Estimates, from a fitted model

Columns: ML-estimated forbidden gap [eV]; ML-estimated enthalpy of formation [eV/atom]; ML-estimated bulk modulus [GPa]; ML-estimated melting temperature T_m [K]
Lu0.85Tm0.15VO4 is 3.7 -3.14 143 2013
Ag2PbGeS4 is 1.8 -0.37 41.0 982
CuIn0.94Ga0.06S2 is 1.5 -0.62 68 1338
Cu2Zn0.57Cd0.43SnS4 is 1.4 -0.56 69 1224
Rb2PtBr6 is 1.8 -1.19 13.9 797
KY0.13W1.87O6 is 3.3 -2.32 84 1319
Pb2WS5 is 2.0 -0.53 26.9 1124
Ho(NaTe)3 is 2.0 -1.27 24.7 1207
Cu(SiP)3 is 1.4 -0.24 83 1204
ZnFeOS is 2.0 -1.19 88 1617
Ba3Al2O5Cl2 (space group I4/mmm, #139) is 5.4 -3.24 75 1626
La1.6Nd0.4O3 is 5.1 -3.73 123 2436
Sr4Ge3O9Cl2 is 4.8 -2.66 68 1702
RhO3 is 1.1 -0.54 100 922
LiCdAs (space group F-43m) is 0.62 -0.55 52 1212
Ba0.18Sr0.82TiO3 is 3.3 -3.46 158 2078
Ba2Be2Zn2O5 is 4.3 -2.61 100 1619
CeSeCl (space group P4/nmm, #129) is 2.0 -2.44 64 1655
RbV3Se1.2Te0.8O12 is 2.4 -1.90 46.1 925
CaY0.85Cr0.15CuSe3 is 1.7 -1.59 54 1426
MgHg3(SCl2)2 is 2.7 -0.99 25.4 738
K0.3Li0.7CdP is 1.3 -0.54 48.2 1178
Ca2NbCoO6 is 1.8 -2.81 171 2245
ZnBi0.9In0.1BS4 is 2.0 -0.59 36.7 1072
Lu0.784Sc0.1882In0.0078Bi0.02VO4 is 3.5 -3.09 145 1945
Sn0.94Ba0.06S2 is 2.1 -0.59 30.3 1040
Y4Cr4O11 (space group Pbam, #55) is 2.8 -3.17 185 2583
Co2.53Al0.47O4 is 1.8 -1.66 233 1870
Pb2S0.3Se0.7O5 is 3.8 -1.26 44.5 1103
Ni0.98Fe0.02O is 3.7 -1.26 191 2125
CsLaCdO3 is 3.6 -2.36 68 1576
CaN0.01C1.99 (space group C2/m, #12) is 3.2 -0.15 60 1447